Crystal  Symmetry  System  Functional  Remark  Result
Ba₂Zn₂BrF₇  P2₁/m, #11  -  ML-hybrid DFT (HSE06)  -  estimated band gap 5.62 eV
non-crystalline Fe₀.₅₉Co₀.₂₃B₀.₁Ta₀.₀₈  -  -  ML-DFT (r2SCAN)  a learned potential made the glass  formation energy per atom (E_form) 0.06 eV per atom
GdGa₃O₆ (0001) surface  P3̄m1, #164  -  ML-DFT (r2SCAN)  -  ionization energy 6.51 eV
Cs₃Sr₂UO₆  C2/m, #12  -  ML-hybrid DFT (HSE06)  -  estimated band gap 3.28 eV
Nb₅As₃B  P6₃/mcm, #193  -  ML-DFT (r2SCAN)  -  resistivity ρ at 300 K 64 μΩ cm
Y₄ScPdSi₂ (110) surface  I4/mcm, #140  -  ML-DFT (r2SCAN)  -  surface energy σ 1.22 J/m²
Sc₂GeSe₂  P4/nmm, #129  neutral Sc monovacancy, μ_Sc at the Sc-rich limit  ML-r²SCAN+rVV10  -  formation energy 3.84 eV
bismuth  P6₃/mmc, #194  Bi vacancy (V_{Bi}) diffusion, path: the easiest  ML-r²SCAN+rVV10 on a learned potential's paths  -  migration barrier Em 0.21 eV
Mo/ZnS(110)  -  -  ML-DFT (r2SCAN)  -  interfacial energy γ 1.40 J/m²
K₂RbGaO₃  P1̄, #2  -  ML-DFT (r2SCAN)  -  me* 0.43 m_0
Nb₆MoNi  P4̄3m, #215  -  ML-DFT (r2SCAN)  -  formation energy -0.02 eV per atom
Y₃TlC  Pm3̄m, #221  -  ML-PBEsol with spin–orbit coupling  -  resistivity ρ at 300 K 69 μΩ cm
amorphous Hf62Zr25Y13 oxide  -  -  ML-DFT (r2SCAN)  a learned potential made the glass  static relative permittivity 20.5
amorphous GaO₁.₀₉N₀.₂₇/ML MoS₂ gate stack  -  -  ML-r²SCAN with hybrid band edges  a learned potential made the glass; this method failed a lab check  electron injection barrier 0.17 eV
Sn12Zn3Ti  Cmm2  -  ML-DFT (r2SCAN)  -  formation energy 0.08 eV per atom
TaC(100) (Fm3̄m) covered by Sc₃InN(100) (Pm3̄m)  -  -  ML-r²SCAN+rVV10  this method failed a lab check  work of separation 2.67 J/m²
glassy yttrium hafnium oxynitride (Y₀.₇₉Hf₀.₂₁O₀.₆₄₂N₀.₆₄₂)  -  -  ML-r²SCAN+rVV10  a learned potential made the glass  gravimetric density 6.03 g/cm3
Nb₈Zn₂CuAs₄S₂₄  Cmmm, #65  -  ML-r²SCAN+rVV10  without LO-TO splitting  highest Γ-point phonon frequency 444 cm^-1
rock-salt beryllium sulfide  -  F interstitial  an ML model of the study of a defect (r²SCAN+rVV10, against HSE06's band edges)  further charges may be stable  defect formation energy for a midgap Fermi level, minimized over the allowed atomic chemical potentials 2.34 eV
La(001)–NbB(010) interface  -  -  ML-r²SCAN+rVV10  this method failed a lab check  work of separation 2.80 J/m²
Gd2ZrSc2SiN2  P-1  -  ML-r²SCAN, quasi-harmonic to first order  -  direction-averaged linear expansion coefficient αL(300 K) computed with the r2SCAN functional 8.3 ppm/K
Ge₅TeS₉  P4̄, #81  neutral Te monovacancy, μ_Te at the Te-rich limit  ML-DFT (r2SCAN)  -  formation energy 0.96 eV
BaEr₂Te₄ (100) surface  Pnma, #62  -  ML-DFT (r2SCAN)  4f levels left out  ionization energy 4.45 eV
monolayer PdSe2 on PtTe  -  -  ML-r²SCAN+rVV10 with HSE06 band edges  this method failed a lab check  n-type SBH 1.10 eV